Surrogate-model predictions

compound & symmetry & case & theory & remark & result \\
\hline
wurtzite AlN & - & nearest-neighbor pair of a C_i interstitial and silicon substituting for aluminum & ML-estimated HSE06 & - & binding energy (positive if they attract) (Si_Al(+1) + C_i(+2) → Si_Al–C_i(+3)) -0.96 eV \\
ferroelectric orthorhombic HfO2 & - & interstitial Co next to interstitial N & ML-estimated HSE06 & shallow levels aren't counted & ε(+3/+2) referenced to the valence band edge 1.99 eV \\
ZrO2 & P21/c & +1 state of diffusing Mo interstitials, monoclinic & ML-estimated r2SCAN & - & migration barrier 2.67 eV \\
zinc-blende GaAs & F-43m & Mg on Ga's site next to Re on Ga's site & surrogate HSE06 & shallow levels aren't counted & transition level for 0/-1 relative to the VBM 0.91 eV \\
MgO & Fm-3m & In_Mg-Sb_Mg complex & ML-estimated HSE06 & - & pair binding energy (In_Mg(+1) + Sb_Mg(+2) → In_Mg–Sb_Mg(+3)) -0.82 eV \\
β-Si3N4 & - & complex of C at a N site and a C_N substitution & ML-estimated HSE06 & shallow levels aren't counted & transition level above valence band (+1/0) 1 eV \\
4H-SiC & - & Mg on Si's site next to Se on Si's site & ML-HSE06 & - & binding energy with the Fermi level at the valence band's top 0.26 eV \\
silicon & - & V_Si-Mn_i complex & ML-predicted HSE06 & shallow levels aren't counted & thermodynamic charge transition level (0/-1) from the valence band 0.89 eV \\